Estimated by a model fitted to DFT

| Compound | Symmetry | Case | Method | Remark | Result |
|---|---|---|---|---|---|
| corundum (Al2O3) | - | Ge_Al-Sn_Al pair | ML-HSE | - | binding energy (positive if they attract) (Ge_Al(+1) + Sn_Al(+1) → Ge_Al–Sn_Al(+2)) -0.45 eV |
| zinc-blende SiGe | F-43m | As_Ge-C_i pair, alloy with ordered site occupancy | surrogate HSE | shallow levels aren't counted | transition level above valence band (0/-1) 0.59 eV |
| monoclinic HfO2 | - | In_Hf-Nb_Hf pair | ML-estimated HSE | shallow levels aren't counted | transition level above valence band (0/-1) 4.02 eV |
| BeO | P63mc | B migration by the interstitial mechanism, wurtzite, charge +1 | estimated r²SCAN | - | migration barrier 1.17 eV |
| β-Ga2O3 | C2/m | Cu_Ga-V_O pair | ML-HSE | shallow levels aren't counted | transition level above valence band (+1/0) 1.85 eV |
| ZnSe | - | Al_Zn-Ga_Zn pair | estimated HSE | - | binding energy (positive if they attract) (Fermi level at mid-gap) -0.25 eV |
| 4H-SiC | P63mc | K on C's site next to a vacancy of C | ML-HSE | - | binding energy (positive if they attract) (K_C(-1) + v_C(+1) → K_C–v_C(0)) 4.14 eV |
| GaAs | - | Al_Ga-Al_Ga pair | ML-estimated HSE | - | binding energy (positive if they attract) (Al_Ga(0) + Al_Ga(0) → Al_Ga–Al_Ga(0)) -0.04 eV |
| AlN | - | V_N-Cr_i pair | surrogate HSE | shallow levels aren't counted | transition level above valence band (-1/-2) 5.44 eV |
| Pt | - | V_Pt-mediated H_Pt diffusion | estimated r²SCAN | - | migration barrier 0.52 eV |
| h-BN | - | Hf_B-V_N pair | estimated HSE | - | binding energy (positive if they attract) (Hf_B(0) + v_N(0) → Hf_B–v_N(0)) 4.89 eV |
| rutile SnO2 | - | V_Sn-mediated Y_Sn diffusion, 5- charge state | ML-HSE | - | migration barrier 2.65 eV |
| α-quartz GeO2 | - | interstitial vanadium diffusion, neutral charge state | ML-HSE | - | migration barrier 0.81 eV |
| GaN | - | Cd_Ga-Ni_i pair | surrogate HSE | - | binding energy (positive if they attract) (Cd_Ga(-1) + Ni_i(+2) → Cd_Ga–Ni_i(+1)) 1.38 eV |
| Si | - | Al_Si-Lu_Si pair | ML-estimated HSE | - | binding energy (positive if they attract) (between neutral defects) 1.37 eV |
| anatase TiO2 | I41/amd | W_Ti-Y_Ti pair | estimated HSE | shallow levels aren't counted | transition level above valence band (+2/+1) 0.78 eV |